The numbers that follow are not calculations or measurements: all are machine-learned estimates of what the specified method would give. Some random noise has been added.

Evaluating the neutral binding energy (referenced to the two isolated neutral defects, positive if pairing is favoured) for the nearest-neighbour pair of one Pd atom in an interstitial position and interstitial Pt in GaSb (F-43m) with ML-HSE06 gives 0.7 eV.
Our ML-HSE06 estimate of the binding energy (drop in energy from two distant neutral defects to one neutral pair) for a pair of adjacent defects in HfO2 (Pca21) comprising Si substituting for O and one B atom in place of a host Hf atom is 3.44 eV.
In ML-HSE06, the binding energy (neutral pair relative to its separate neutral parts, positive if bound) associated with an interstitial Zn atom adjacent to an extra Pt atom between lattice sites in wurtzite AlN is 2.19 eV.
With the ML-HSE06 functional, the pairwise binding energy for substitutional W on the Ge site next to the Mo_Ge substitutional defect in GeO2 (P42/mnm) (remark: all defects neutral) works out to 1.60 eV.
The binding energy obtained with ML-HSE06 for the 1NN complex of a single Cd atom replacing Zn with one Cl atom in an interstitial position in wurtzite ZnO (remark: all defects neutral) is 0.9 eV.
Density functional theory with ML-HSE06 puts the neutral-pair binding energy (positive when the pair is more stable than its separate neutral parts) for one Pt atom in an interstitial position and interstitial Ag in adjacent positions in the La2O3 (P-3m1) lattice at about 1.45 eV.
With exchange and correlation described by ML-HSE06, the defect-pair binding energy (all species neutral, positive for attraction) for Ca on the Sc sublattice paired with the Cl interstitial at nearest-neighbour distance in Sc2O3 is 0.9 eV.
The pair dissociation energy (energy needed to split the neutral pair into isolated neutral defects) obtained with ML-HSE06 for the Zr_i defect directly beside an extra Zn atom between lattice sites in bulk 2H-WSe2 is 0.60 eV.
In the ML-HSE06 description of the nearest-neighbour configuration of the Hf interstitial and substitutional Ti on the Sn site in SnO (P4/nmm), the pair binding energy (energy of the isolated neutral defects minus that of the neutral pair) is 0.0 eV.
The ML-HSE06 value of the neutral-state binding energy for crystalline InGaZnO4, with Ga and Zn ordered in rows with Zr occupying one In site sitting right next to Ba on the Zn sublattice is 1.2 eV.
What does ML-HSE06 give for the binding energy (cost of moving the two defects far apart, all species neutral) of substitutional Ti on the Te site and the Ti adatom on neighbouring sites in monolayer MoTe2? 1.1 eV.
We report the ML-HSE06 defect-pair binding energy (all species neutral, positive for attraction) for substitutional Bi on the Te site and substitutional Cl on the Te site in adjacent positions in the CdTe lattice as 1.5 eV.
What does ML-HSE06 give for the pair binding energy (neutral charge states, negative if unbound) of a defect pair in fluorite CaF2 with Zn at an interstitial site next to one Co atom in an interstitial position? -0.43 eV.
Q: What is the ML-HSE06 neutral-pair binding energy for θ-Al2O3 containing Sn at a site normally held by Al and Ru at an interstitial site as nearest neighbours? A: 0.4 eV.
With the ML-HSE06 functional, the association energy (energy released on pairing, with all species neutral) for the Au-on-Mo substitution adjacent to substitutional Zr on the Mo site in MoS2 (P63/mmc) works out to about 0.67 eV.
ML-HSE06 | the Zn vacancy and one Sc atom in an interstitial position in adjacent positions in the ZnO lattice | binding energy (neutral pair relative to its separate neutral parts, positive if bound) | about 7.72 eV
According to ML-HSE06, the pair binding energy (neutral charge states, negative if unbound) for Fe at a site normally held by Si immediately neighbouring the Ru interstitial in zircon, ZrSiO4 equals 4.5 eV.
